Machine-learning estimates, not calculations

We ran ML-predicted HSE06 on one Fe atom in place of a host Hf atom paired with substitutional Si on the Hf site at nearest-neighbour distance in m-HfO2 (remark: shallow levels aren't counted) and found that its 0/-1 level below the conduction band minimum is 4.51 eV.